Estimated by a model fitted to DFT

Q: What does ML-predicted r2SCAN+rVV10 give for a LaZn(110) (Pm-3m)/yttrium orthoaluminate (100) (Pnma) junction (remark: this method failed a lab check: work of separation)?
A: The work of separation (WoS) is 1.89 J/m2.

Task: estimate the ML-predicted r2SCAN+rVV10 result for a BaMoO3(111) (Pm-3m)/Sb2Te(0001) (P-3m1) junction.
Answer: work of separation (WoS) 1.43 J/m2

Task: estimate the ML-predicted r2SCAN+rVV10 result for a cobalt distannide (110) (I4/mcm)/titanium digermanide (111) (Fddd) junction.
Answer: work of separation (WoS) 1.82 J/m2

Q: What does ML-predicted r2SCAN+rVV10 give for a holmium arsenide (100) (Fm-3m)/neodymium metaborate (10-1) (C2/c) junction (remark: this method failed a lab check: work of separation)?
A: The work of separation (WoS) is 0.72 J/m2.

Q: What does ML-predicted r2SCAN+rVV10 give for a niobium monoxide (100) (Pm-3m)/Ti5Al2C3(0001) (R-3m) junction?
A: The work of separation (WoS) is 3.62 J/m2.

Task: estimate the ML-predicted r2SCAN+rVV10 result for a thorium monotelluride (110) (Pm-3m)/HfW2(110) (Fd-3m) junction.
Answer: work of separation (WoS) 3.2 J/m2

Q: What does ML-predicted r2SCAN+rVV10 give for R32 Ni3Se2(01-12) on Pm-3m PdCu3(110)?
A: The work of separation (WoS) is 1.75 J/m2.

Q: What does ML-predicted r2SCAN+rVV10 give for a tantalum(110) (Im-3m)/hafnium tritelluride (001) (P2_1/m) junction?
A: The work of separation (WoS) is 2.11 J/m2.